Estimates for ideal, clean interfaces

Task: estimate the ML-predicted r2SCAN+rVV10 result for BaNb4O6(001) on BaTe3(001) (remark: this method failed a lab check: work of separation).
Answer: work of separation W_sep 0.72 J/m²

Task: estimate the ML-predicted r2SCAN+rVV10 result for LaS(100) on Rb2Se(111) (remark: this method failed a lab check: work of separation).
Answer: work of separation W_sep 0.26 J/m²

Task: estimate the ML-predicted r2SCAN+rVV10 result for P-3m1 CaZn2As2(0001) on P21/m V2O5(001).
Answer: work of separation W_sep 0.6 J/m²

Task: estimate the ML-predicted r2SCAN+rVV10 result for Fddd TiSi2(010) on Fd-3m Bi2Ru2O7(111).
Answer: work of separation W_sep 3.17 J/m²

Q: What does ML-predicted r2SCAN+rVV10 give for ScF3(110) on Ba2ZnAs2(010)?
A: The work of separation W_sep is 0.49 J/m².

Task: estimate the ML-predicted r2SCAN+rVV10 result for CaCd2As2(10-11) on Bi2TeO6(110).
Answer: work of separation W_sep 1.12 J/m²

Task: estimate the ML-predicted r2SCAN+rVV10 result for Fm-3m GeTe(100) on F-43m TiPtGe(100).
Answer: work of separation W_sep 1.9 J/m²

Task: estimate the ML-predicted r2SCAN+rVV10 result for fcc Co(111) on WC(10-10).
Answer: work of separation W_sep 4.94 J/m²